Calculated results with some random noise added

formula & space group & system & theory & remark & result \\
\hline
zircon-type HfSiO$_{4}$ & - & vacancy on the oxygen sublattice neighboring a substitutional nitrogen impurity at the oxygen site & approximate HSE06 & - & transition level ε(−/3−) measured down from the CBM 0.08 eV \\
rhombohedral perovskite AlLaO$_{3}$ & - & hydrogen in an interstitial position neighboring a substitutional magnesium impurity at the aluminum site & approximate HSE06 & - & donor ionization energy (+/0) 5.49 eV \\
quartz (SiO$_{2}$) & P3$_{2}$21 & native oxygen interstitial neighboring a substitutional germanium impurity at the silicon site & approximate HSE06 & - & transition level ε(−/2−) measured down from the CBM 2.88 eV \\
monoclinic ZrO2 & P21/c & Hf on Zr's site next to Si on Zr's site & approximate HSE06 & some electrons of Hf_Zr–Si_Zr(-2) may be the host's own & transition level ε(−/2−) measured down from the CBM 0.46 eV \\
c-Si & - & divacancy (V2) & approximate HSE06 & - & donor ionization energy (+/0) 1.13 eV \\
alpha-Al2O3 & R-3c & Cl on O's site next to Si on Al's site & approximate HSE06 & - & transition level ε(0/−) measured down from the CBM 0.31 eV \\
cubic diamond (C) & - & silicon on a lattice site neighboring aluminum on a lattice site & approximate HSE06 & - & transition level ε(0/−) measured down from the CBM 2.12 eV \\
ZrHfO$_{4}$ & Pc & substitutional yttrium impurity at the hafnium site neighboring a substitutional titanium impurity at the hafnium site, ordered alloy phase & approximate HSE06 & - & transition level ε(−/2−) measured down from the CBM 1.7 eV \\
ferroelectric orthorhombic HfO$_{2}$ & - & substitutional silicon impurity at the hafnium site neighboring a substitutional nitrogen impurity at the oxygen site & approximate HSE06 & - & transition level ε(+/−) measured down from the CBM 4.27 eV \\
wurtzite GaN & P63mc & B on Ga's site next to a vacancy of Ga & approximate HSE06 & B_Ga–v_Ga can rearrange into a lower defect & transition level ε(0/−) measured down from the CBM 2.05 eV \\
beta-Si$_{3}$N$_{4}$ & - & vacancy on the nitrogen sublattice neighboring a substitutional boron impurity at the silicon site & approximate HSE06 & - & transition level ε(2+/0) measured down from the CBM 5.29 eV \\